Estimates from a network trained on simulations for known or invented materials (not calculations)

We ran ML-r²SCAN on cubic BiPdSe [P213, No. 198] and found that its bulk modulus is 87 GPa. When Au-doped Cu at 400 K is calculated with ML-r²SCAN, the free energy of segregation to grain boundaries is -0.3 eV. When triclinic Se14H19NO3S [P-1, No. 2] is calculated with ML-r2SCAN+rVV10, the mean electron effective mass is 1.7 m_e. We ran ML-r²SCAN on orthorhombic Ti4CoIr [Cmmm, No. 65] and found that its formation energy is -0.5 eV/atom. We ran ML-RPBE on the (121) surface of TiRu7O16 [Immm] and found that its adsorption energy of H by RPBE is -0.9 eV. When triclinic Ag9AlS6 [P1, No. 1] is calculated with ML-r2SCAN+rVV10, the hole mass is 1.4 m_e. We ran ML-r2SCAN+rVV10 with HSE06 band edges on the rock-salt TbN(100)/rock-salt SrPo(100) heterojunction (remark: 4f levels left out) and found that its valence offset (film less substrate) is 0.0 eV. We ran ML-r2SCAN+U on triclinic SrZn15V16O48 [P1, No. 1] and found that its bulk modulus is 138 GPa. When HfN(100)/single-layer MoSi2N4 is calculated with ML-r2SCAN+rVV10, the unrelaxed work of separation is 0.8 J/m². When Sr3PoO4I2 [Amm2] is calculated with ML-r²SCAN, the shear modulus is 19 GPa. When rhombohedral Zn3Pd9RhAu6 [R3m, No. 160] is calculated with ML-r²SCAN, the shear modulus is 41 GPa. When tetragonal Tl5Te2I [I4/mcm, No. 140] is calculated with ML-r2SCAN+rVV10, the formation energy is -0.4 eV/atom.